formula & space group & case & theory & remark & result \\
\hline
MgAl3 & I4/mmm & - & ML-DFT-r2SCAN & - & formation enthalpy 0.04 eV per atom \\
Hf$_{15}$FeCo$_{3}$Pt$_{3}$ & P4/mmm & - & ML-DFT-r2SCAN & - & estimated band gap 0.00 eV \\
PSe$_{2}$ & C2 & - & ML-G0W0 with spin-orbit coupling & - & estimated band gap 2.14 eV \\
GaAsP (P fraction 0.625)/GaAs heterojunction, (001) orientation, at the in-plane lattice constant of GaP & - & - & ML-HSE06 with spin–orbit coupling & this method failed a lab check & valence band offset (GaAs$_{0.375}$P$_{0.625}$ relative to GaAs) -0.41 eV \\
Na$_{2}$HgO$_{2}$ & I4/mmm & Hg-site Li (Li$_{Hg}$) & ML-r2SCAN with HSE06 band edges & further charges may be stable & (0/−1) defect level above the top of the valence band 1.52 eV \\
Na$_{5}$Dy$_{4}$Si$_{4}$O$_{16}$Cl & I$\bar{4}$ & - & ML-DFT-r2SCAN & - & m$_{e}$* 0.50 m_0 \\
amorphous N51Si37H12 at 2.138 g/cm³ & - & - & ML-r2SCAN+rVV10 & a learned potential made the glass & Young modulus 131 GPa \\
ZrNi$_{2}$B$_{2}$(010) surface & Cmc2$_{1}$ & - & ML-DFT-r2SCAN & - & work function 4.56 eV \\
Cs$_{6}$Na$_{3}$MnV$_{2}$F$_{18}$ & I4/mmm & - & ML-DFT-HSE06 & - & high-frequency dielectric constant 2.22 \\
NdTh3Co4Si4 & Cm & - & ML-DFT-r2SCAN & - & formation enthalpy -0.62 eV per atom \\
PbFCl-type NdOCl & - & O-site N (N$_{O}$) & ML-DFT-HSE06 & further charges may be stable; 4f levels left out & (0/−1) defect level above the top of the valence band 2.19 eV \\
glassy B$_{0.06}$C$_{0.75}$H$_{0.19}$ (mass density 2.536 g cm⁻³) & - & - & ML-r2SCAN+rVV10 & a learned potential made the glass & E$_{form}$ 0.43 eV per atom \\